# ML estimates for known or invented materials (not simulated directly)

Within ML-r²SCAN+rVV10, amorphous Ta79In21 oxide (remark: a learned potential made the glass) is found to have a density of 7.53 g/cc. Within ML-r2SCAN, iron-germanium-nitrogen glass (62 at.% Fe, 13 at.% Ge and 25 at.% N) (remark: a learned potential made the glass) is found to have a density of 6.93 g/cc. Zn-La-O glass (cation ratio Zn:La = 63:37) was studied in ML-r²SCAN+rVV10 (remark: a learned potential made the glass), where its density equals 5.93 g/cc. Within ML-r²SCAN+rVV10, germanium-antimony-tellurium glass (34 at.% Ge, 25 at.% Sb and 41 at.% Te) (remark: a learned potential made the glass) is found to have a density of 5.69 g/cc. Within ML-r²SCAN+rVV10, Hf24.6Mg5.1Zr4Si2.5O56.8N7 glass (remark: a learned potential made the glass) is found to have a density of 8.06 g/cc. Within ML-r²SCAN+rVV10, Al-Si-Hf-O glass (cation ratio Al:Si:Hf = 42:35:23) (remark: a learned potential made the glass) is found to have a density of 4.39 g/cc. Within ML-r2SCAN, amorphous B69W31 (remark: a learned potential made the glass) is found to have a density of 11.29 g/cc. Within ML-r²SCAN+rVV10, amorphous Sb40Ga38Hf22 oxide (remark: a learned potential made the glass) is found to have a density of 6.50 g/cc.